Surrogate-model predictions

[surrogate r2SCAN+rVV10] Cmcm ScGe2(010) on Pca21 PtGeSe(100) (remark: this method failed a lab check: work of separation): ideal work of separation (W_sep) = 2.06 J/m²
[surrogate r2SCAN+rVV10] Rh(100) covered by ZrW2(111): ideal work of separation (W_sep) = 6.28 J/m²
[surrogate r2SCAN+rVV10] R-3m HgIn(10-14) on Pm-3n Nb3Ge(100): ideal work of separation (W_sep) = 2.51 J/m²
[surrogate r2SCAN+rVV10] cubic CdSe(110) covered by hexagonal C(0001) (remark: this method failed a lab check: work of separation): ideal work of separation (W_sep) = 0.25 J/m²
[surrogate r2SCAN+rVV10] P63/mmc Ti3Al(0001) on Pm-3m BaNbO3(100): ideal work of separation (W_sep) = 2.74 J/m²
[surrogate r2SCAN+rVV10] CuZn(110)/Ca-terminated CaZrO3(010) interface (remark: this method failed a lab check: a work of adhesion's change between two substrates): separation work = 1.01 J/m²
[surrogate r2SCAN+rVV10] Ir(001) on V-ended SrVO3(001) (cubic perovskite structure) (remark: this method has passed no lab check, and failed one on pairs that react): separation work = 2.18 J/m²
[surrogate r2SCAN+rVV10] LiCl(100) covered by RbAu(100): ideal work of separation (W_sep) = 0.3 J/m²
[surrogate r2SCAN+rVV10] Na3P(0001) covered by NiSi2(111) (remark: this method failed a lab check: work of separation): ideal work of separation (W_sep) = 0.84 J/m²
[surrogate r2SCAN+rVV10] Pd(100) covered by FeAl3Si2(100): ideal work of separation (W_sep) = 4.53 J/m²
[surrogate r2SCAN+rVV10] SrCl2(111) covered by NbRu(110) (remark: this method failed a lab check: work of separation): ideal work of separation (W_sep) = 0.75 J/m²
[surrogate r2SCAN+rVV10] LaMg3(111) covered by Cu(110): ideal work of separation (W_sep) = 2.41 J/m²
[surrogate r2SCAN+rVV10] Cu3TaS4(110) covered by Nb3B4(001) (remark: this method failed a lab check: work of separation): ideal work of separation (W_sep) = 1.82 J/m²
[surrogate r2SCAN+rVV10] NiMnSb(110) covered by SmRh(110): ideal work of separation (W_sep) = 2.63 J/m²
[surrogate r2SCAN+rVV10] AlP(110) covered by WSi2(110) (remark: this method failed a lab check: work of separation): ideal work of separation (W_sep) = 1.8 J/m²
[surrogate r2SCAN+rVV10] CdTe(110) covered by Tl2PtCl6(100): ideal work of separation (W_sep) = 0.37 J/m²
[surrogate r2SCAN+rVV10] AlF3(01-12) covered by BAs(100): ideal work of separation (W_sep) = 0.49 J/m²
[surrogate r2SCAN+rVV10] KMgH3(100) covered by Y2BiO2(001) (remark: this method failed a lab check: work of separation): ideal work of separation (W_sep) = 0.72 J/m²
[surrogate r2SCAN+rVV10] Sn(110) covered by YGe3(010): ideal work of separation (W_sep) = 1.74 J/m²
[surrogate r2SCAN+rVV10] P-43m Cu3TaSe4(110) on F-43m ScAuSn(110): ideal work of separation (W_sep) = 1.13 J/m²
[surrogate r2SCAN+rVV10] YSi(111) covered by PrCd(100): ideal work of separation (W_sep) = 1.83 J/m²
[surrogate r2SCAN+rVV10] V2C(110) covered by NdMg2(110): ideal work of separation (W_sep) = 3.15 J/m²
[surrogate r2SCAN+rVV10] F-43m YNiSb(110) on R3c BiAlO3(11-20): ideal work of separation (W_sep) = 2.05 J/m²
[surrogate r2SCAN+rVV10] AgCuS(010) covered by CuAlTe2(110): ideal work of separation (W_sep) = 0.51 J/m²